formula, space group, functional, room-temperature resistivity [μΩ-cm]
RuPdSb4, "P2/m, monoclinic", ML-r2SCAN, 35
Rh2Be3Si, "R-3m, rhombohedral", ML-PBEsol, 15
TiNb16Os3C16, "Cm, monoclinic", ML-r2SCAN, 82
Nb4InN3, "Cmce, orthorhombic", ML-r2SCAN, 64
Pt7Si3, "R-3, rhombohedral", ML-PBEsol, 39
ScTiMoC2, "C2, monoclinic", ML-r2SCAN, 44
Mn2GaCo2GeIr2, F-43m, ML-PBEsol, 26
Th3C4As, "I222, orthorhombic", ML-r2SCAN, 77
Ga3CrTe6, "P2/c, monoclinic", ML-r2SCAN, 142
CaLa2Bi2, "P4/mbm, tetragonal", ML-PBEsol + spin-orbit coupling, 100
Ca3In2Bi7Sb, R-3m, ML-r2SCAN, 75
Sr4GaSi3, Amm2, ML-r2SCAN, 78
Ga3PtN, "Pm-3m, cubic", ML-PBEsol, 30
V12NiSi3, "Pmmm, orthorhombic", ML-PBEsol, 136
GeNb3N4, "R-3m, rhombohedral", ML-r2SCAN, 71
AlIn5NiGe3Pd3Pt, "P1, triclinic", ML-PBEsol, 19
Fe5Pd3, "C2/m, monoclinic", ML-PBEsol, 5
K7AgTe, "P-6m2, hexagonal", ML-r2SCAN, 14
Zr4CN3, Pm-3m, ML-r2SCAN, 15
Ca2ScAu7P3, I-4m2, ML-PBEsol, 45
NiV3O6, "Pmm2, orthorhombic", ML-r2SCAN, 97
MgTiPdIn, "P4mm, tetragonal", ML-PBEsol, 24
La2RuSi3, "Fmmm, orthorhombic", ML-r2SCAN, 89
Hf2NbPd, P4/mmm, ML-r2SCAN, 25